Estimates, from a fitted model

Columns: ML-estimated index n; ML-estimated Debye temperature [kelvin]
RbHgCl<sub>3</sub>(H<sub>2</sub>O)<sub>2</sub>: 1.63 155
(OH<sub>4</sub>)<sub>2</sub>SnBr<sub>6</sub>: 1.82 157
Ba<sub>2</sub>CdRe<sub>9</sub>Sb<sub>2</sub>As<sub>21</sub>: 4.22 298
CuH<sub>8</sub>N<sub>2</sub>Br<sub>4</sub>: 1.85 205
AlGe<sub>2</sub>HO<sub>6</sub>: 1.70 509
CuF<sub>2</sub>H<sub>4</sub>S<sub>2</sub>: 1.82 268
Mg<sub>3</sub>YO<sub>3</sub>F<sub>3</sub>: 1.63 607
KCdBr<sub>3</sub>: 1.82 155
Rb<sub>2</sub>PtBr<sub>6</sub>: 2.06 124
Rb<sub>4</sub>Cu<sub>2</sub>ICl<sub>7</sub>: 1.76 153
YbLuO3: 1.98 390
CdH<sub>8</sub>CBr<sub>2</sub>N<sub>4</sub>: 1.68 218
Pb(NO<sub>3</sub>)<sub>2</sub>Cl<sub>2</sub>: 1.79 189
CuAs<sub>4</sub>F<sub>22</sub>: 1.35 214
Pb<sub>0.552</sub>Co<sub>0.2048</sub>Cd<sub>0.0683</sub>Sr<sub>0.175</sub>F<sub>2</sub> (Fm-3m): 1.68 267
NaAlTiO<sub>4</sub>: 1.75 532